Surrogate-model predictions for possibly hypothetical materials (not first-principles results):

We ran ML-r2SCAN+U on Y5W4Mo2O26 (P1) and found that its energy of formation is -2.79 eV per atom. We ran ML-DFT (r2SCAN) on La4Si2Ni3Pt15W2 (P4mm) and found that its energy of formation is -0.80 eV per atom. We ran ML-hybrid DFT (HSE06) on Cs6Er2Ti4O17 (Pmc21) and found that its energy of formation is -2.46 eV per atom. We ran ML-r2SCAN+U+rVV10 on K2MnAuBr6 (No. 1) and found that its energy of formation is -1.17 eV per atom. When Nb3C3Sb (P4/mmm) is calculated with ML-DFT (r2SCAN), the energy of formation is -0.35 eV per atom. We ran ML-r2SCAN+U on La2CuHfO6 (No. 14) and found that its energy of formation is -3.24 eV per atom. When CaCdGa (Pnma) is calculated with ML-r2SCAN+rVV10, the energy of formation is -0.48 eV per atom. We ran ML-DFT (r2SCAN) on V6Mo5Cr (No. 65) and found that its energy of formation is -0.08 eV per atom. We ran ML-DFT (r2SCAN) on MgAl2Te4 (No. 82) and found that its energy of formation is -0.72 eV per atom. When CaMnAl4 (No. 191) is calculated with ML-DFT (r2SCAN), the energy of formation is -0.25 eV per atom. When KAgHfCl6 (No. 163) is calculated with ML-r2SCAN+rVV10, the energy of formation is -1.91 eV per atom. When Co2Ni6Zn (No. 99) is calculated with ML-DFT (r2SCAN), the energy of formation is -0.03 eV per atom. We ran ML-DFT (r2SCAN) on Ba3Cu2Si4 (No. 47) and found that its energy of formation is -0.41 eV per atom. When Pd3As2Mg2 (No. 199) is calculated with ML-DFT (r2SCAN), the energy of formation is -0.58 eV per atom. When Cu6CdZn5 (No. 157) is calculated with ML-DFT (r2SCAN), the energy of formation is -0.05 eV per atom. When MgLaAuSe3 (No. 63) is calculated with ML-r2SCAN+rVV10, the energy of formation is -1.35 eV per atom. We ran ML-DFT (r2SCAN) on CaYAuSe3 (Cmcm) and found that its energy of formation is -1.61 eV per atom. We ran ML-DFT (r2SCAN) on DyRhSn2 (No. 71) and found that its energy of formation is -0.78 eV per atom. We ran ML-DFT (r2SCAN) on Sr10Zr4SbN13 (No. 44) and found that its energy of formation is -1.26 eV per atom. When GaTeI (No. 31) is calculated with ML-r2SCAN+rVV10, the energy of formation is -0.49 eV per atom. When CoNiP4 (No. 10) is calculated with ML-DFT (r2SCAN), the energy of formation is -0.44 eV per atom. When Sr8InGa2 (C2/m) is calculated with ML-DFT (r2SCAN), the energy of formation is -0.30 eV per atom. When K8Rb3Zn4AgF20 (Cm) is calculated with ML-DFT (r2SCAN), the energy of formation is -2.77 eV per atom. We ran ML-r2SCAN+U on La17GdY6S36 (No. 12) and found that its energy of formation is -2.46 eV per atom.